Surrogate-model predictions

{"compound": "ScSe(100) on K2SO4(001)", "method": "ML-r2SCAN+rVV10", "remark": "this method failed a lab check: work of separation", "work per unit area to separate the interface into two free surfaces [J/m²]": 0.33}
{"compound": "Fm-3m NiSi2(111) on P-3c1 Mg4Ta2O9(0001)", "method": "ML-r2SCAN+rVV10", "remark": "this method failed a lab check: work of separation", "work per unit area to separate the interface into two free surfaces [J/m²]": 0.55}
{"compound": "Pm-3m TiTc(110) on P63/mmc WSe2(0001)", "method": "ML-r2SCAN+rVV10", "remark": "this method failed a lab check: work of separation", "work per unit area to separate the interface into two free surfaces [J/m²]": 1.2}
{"compound": "tetragonal MoO2(001) on LiC(101)", "method": "ML-r2SCAN+rVV10", "remark": "this method failed a lab check: work of separation", "work per unit area to separate the interface into two free surfaces [J/m²]": 1.08}
{"compound": "Pnma PbBr2(001) on Pn-3m SiC2N4(111)", "method": "ML-r2SCAN+rVV10", "work per unit area to separate the interface into two free surfaces [J/m²]": 0.69}
{"compound": "Ir3Si4(100) on ZnAs(010)", "method": "ML-r2SCAN+rVV10", "remark": "this method failed a lab check: work of separation", "work per unit area to separate the interface into two free surfaces [J/m²]": 1.87}
{"compound": "P6/mmm ZrB2(11-20) on F-43m YNiBi(110)", "method": "ML-r2SCAN+rVV10", "remark": "this method failed a lab check: work of separation", "work per unit area to separate the interface into two free surfaces [J/m²]": 2.54}
{"compound": "P42/nmc Nb4O5(100) on P21/c Ba3P14(010)", "method": "ML-r2SCAN+rVV10", "remark": "this method failed a lab check: work of separation", "work per unit area to separate the interface into two free surfaces [J/m²]": 1.77}
{"compound": "PbS(110) on BaBiO3(010)", "method": "ML-r2SCAN+rVV10", "work per unit area to separate the interface into two free surfaces [J/m²]": 0.83}
{"compound": "SnSe(010) (Cmcm) on KSnAs(10-10)", "method": "ML-r2SCAN+rVV10", "work per unit area to separate the interface into two free surfaces [J/m²]": 0.51}
{"compound": "TbAs(100) on LaOF(100)", "method": "ML-r2SCAN+rVV10", "remark": "this method failed a lab check: work of separation", "work per unit area to separate the interface into two free surfaces [J/m²]": 0.82}
{"compound": "P-6m2 WN(10-10) on Imma BaAg2(011)", "method": "ML-r2SCAN+rVV10", "work per unit area to separate the interface into two free surfaces [J/m²]": 1.38}